{"formula": "Pb3Y2Te2Se4", "sg": "R-3m", "case": "(0001) surface", "xc": "ML-r2SCAN+rVV10", "surface energy [J m-2]": 0.15}